Surrogate-model predictions for possibly hypothetical materials:

Calculations on the KTa$_{0.5}$Nb$_{0.5}$O$_3$/PbTiO$_3$ interface on SrTiO$_3$(001) with an ML model of a dielectric-dependent hybrid with spin–orbit coupling (remark: this method failed a lab check) yield a hole barrier from the first layer into the second of -1.24 eV.
With an ML model of a dielectric-dependent hybrid with spin–orbit coupling, we obtain for SrZrO3/PbSn0.25Ti0.75O3 on PrScO3(001) (remark: this method failed a lab check) a hole barrier from the first layer into the second of -1.42 eV.
Calculations on β-Al0.5In0.25Ga1.25O3/β-AlIn0.5Ga0.5O3 on β-Ga2O3(−201) with an ML model of a dielectric-dependent hybrid with spin–orbit coupling (remark: this method failed a lab check) yield a hole barrier from the first layer into the second of -0.08 eV.
Calculations on the β-AlGaO$_3$/β-(Al$_{0.75}$Ga$_{0.25}$)$_2$O$_3$ interface on β-Al$_{0.5}$In$_{0.5}$GaO$_3$(010) with an ML model of a dielectric-dependent hybrid with spin–orbit coupling (remark: this method failed a lab check) yield a hole barrier from the first layer into the second of 0.15 eV.
With an ML model of a dielectric-dependent hybrid with spin–orbit coupling, we obtain for the LaScO$_3$/BaGeO$_3$ interface on SrTiO$_3$(001) (remark: this method failed a lab check) a hole barrier from the first layer into the second of 0.03 eV.
Calculations on the LaAl$_{0.75}$Sc$_{0.25}$O$_3$/LaGaO$_3$ interface on La$_{0.5}$Bi$_{0.5}$Ga$_{0.75}$In$_{0.25}$O$_3$(001) with an ML model of a dielectric-dependent hybrid with spin–orbit coupling (remark: this method failed a lab check) yield a hole barrier from the first layer into the second of 0.07 eV.
With an ML model of a dielectric-dependent hybrid with spin–orbit coupling, we obtain for the Sr$_{0.5}$Pb$_{0.5}$TiO$_3$/LaScO$_3$ interface on KNbO$_3$(001) (remark: this method failed a lab check) a hole barrier from the first layer into the second of 0.94 eV.
Calculations on the NaTaO$_3$/Ba$_{0.5}$Pb$_{0.5}$TiO$_3$ interface on LaInO$_3$(001) with an ML model of a dielectric-dependent hybrid with spin–orbit coupling (remark: this method failed a lab check) yield a hole barrier from the first layer into the second of -0.66 eV.
Calculations on the β-(Al$_{0.375}$Ga$_{0.625}$)$_2$O$_3$/β-Al$_{0.75}$In$_{0.25}$GaO$_3$ interface on β-Al$_{1.5}$Ga$_{0.5}$O$_3$($\bar{2}$01) with an ML model of a dielectric-dependent hybrid with spin–orbit coupling (remark: this method failed a lab check) yield a hole barrier from the first layer into the second of -0.26 eV.
Calculations on β-Al1.5Ga0.5O3/β-Al0.75Ga1.25O3 on β-AlGaO3(−201) with an ML model of a dielectric-dependent hybrid with spin–orbit coupling (remark: this method failed a lab check) yield a hole barrier from the first layer into the second of -0.27 eV.
With an ML model of a dielectric-dependent hybrid with spin–orbit coupling, we obtain for the β-Al$_{1.5}$In$_{0.25}$Ga$_{0.25}$O$_3$/β-AlGaO$_3$ interface on β-Al$_{0.5}$Ga$_{1.5}$O$_3$($\bar{2}$01) (remark: this method failed a lab check) a hole barrier from the first layer into the second of 0.07 eV.
Calculations on the β-AlIn$_{0.25}$Ga$_{0.75}$O$_3$/β-(Al$_{0.75}$Ga$_{0.25}$)$_2$O$_3$ interface on β-Al$_{1.5}$Ga$_{0.5}$O$_3$(010) with an ML model of a dielectric-dependent hybrid with spin–orbit coupling (remark: this method failed a lab check) yield a hole barrier from the first layer into the second of 0.12 eV.
Calculations on the Sr$_{0.5}$Ca$_{0.5}$SnO$_3$/KTa$_{0.75}$Nb$_{0.25}$O$_3$ interface on Ba$_{0.5}$Pb$_{0.5}$HfO$_3$(001) with an ML model of a dielectric-dependent hybrid with spin–orbit coupling (remark: this method failed a lab check) yield a hole barrier from the first layer into the second of -0.66 eV.
With an ML model of a dielectric-dependent hybrid with spin–orbit coupling, we obtain for the SrZr$_{0.75}$Hf$_{0.25}$O$_3$/YInO$_3$ interface on BaZrO$_3$(001) (remark: this method failed a lab check) a hole barrier from the first layer into the second of -0.56 eV.
Calculations on the Ba$_{0.5}$Sr$_{0.5}$HfO$_3$/SrZr$_{0.25}$Ti$_{0.75}$O$_3$ interface on LaGaO$_3$(001) with an ML model of a dielectric-dependent hybrid with spin–orbit coupling (remark: this method failed a lab check) yield a hole barrier from the first layer into the second of -0.28 eV.
With an ML model of a dielectric-dependent hybrid with spin–orbit coupling, we obtain for YAl0.5Sc0.5O3/NaSbO3 on Na0.5Ag0.5SbO3(001) (remark: this method failed a lab check) a hole barrier from the first layer into the second of 0.69 eV.